Machine-learning estimates, not calculations

estimated r2SCAN+rVV10 run on Cu(100)/Pd7Se4(110) interface finished: ideal work of separation = 2.6 J/m2